# Learned estimates of DFT results for real and hypothetical materials (not simulated directly)

Formula, Space group, Functional, Remark, Result
Ca2GaFe3I16, No. 2, ML-r2SCAN+U+rVV10, -, estimated bandgap 1.3 eV
monolayer ZrSe3 on Nb2CS2, -, ML-r2SCAN+rVV10 with HSE06 band edges, this method failed a lab check, electron Schottky barrier 0.9 eV
(013)-oriented Sc2Fe2In surface, No. 71, ML-GGA-PBEsol, -, γ_surf 1.6 J m-2
H6TeO6, R-3, ML-r²SCAN, -, electron effective mass m* 0.6 mₑ